These calculated values have been blurred a little, so none is exact.

If approximate PBE0 is used for the F_O–Ti_Mg center in MgO (Fm-3m), the resulting donor level (0/+) above Ev is about 6.45 eV.
Using approximate DFT (r2SCAN), we find that the solute–vacancy binding energy Eb (Eb > 0 for attraction) for diffusion of the Al_Au-V_Au complex in fcc Au is 0.13 eV.
The approximate r²SCAN with HSE06 band edges value of the Schottky barrier to the conduction band for a Pt₂Ga₃ contact to 4H-SiC(000-1) (remark: this method failed its lab check) is about 1.42 eV.
As for Bi dissolved in Mo at 450 K, the grain boundary segregation free energy with approximate DFT (r2SCAN) comes out at -1.9 eV.
The value we adopt for the approximate r²SCAN+rVV10 with HSE06 band edges valence band discontinuity ΔEv (positive if higher in MgGeAs₂) of chalcopyrite MgGeAs₂(100) on top of hexagonal CaP(10-10) is about 0.21 eV.
The change in n-type Schottky barrier height that approximate r²SCAN (VASP, relaxed) assigns to Sb-doped a-Ni₀.₅₀Si₀.₅₀/Si contact sample 1 (dopant on Si site 4, layer 2, coordination: 2 Ni + 3 Si) is about -0.24 eV.
In this work, the energy to transfer the dopant from the GaSb interior to the interface for Ge in place of Ga at the interface of InAs on GaSb(001) (1.33×10¹⁴ per cm²) at the approximate DFT (r2SCAN) level is 0.0 eV.
